# ML estimates for known or invented materials (not simulated directly)

At the ML-r2SCAN+rVV10 with HSE06 band edges level, SrSb₂O₆(112̄0) with a MgAg(110) overlayer (remark: this method failed a lab check) shows an electron barrier of 0.58 eV.
At the ML-r2SCAN+rVV10 with HSE06 band edges level, AlGaAs₂(112) [zincblende (110)] with a Ta₂AlC(0001) overlayer (remark: this method failed a lab check) shows an electron barrier of 0.54 eV.
According to ML-r2SCAN+rVV10 with HSE06 band edges, P63/mmc PtSn(10-10) on Fm-3m NiO(100) (remark: this method failed a lab check) has an electron barrier of 2.55 eV.
At the ML-r2SCAN+rVV10 with HSE06 band edges level, Si(111) with a MgAg(110) overlayer (remark: this method failed a lab check) shows an electron barrier of 0.58 eV.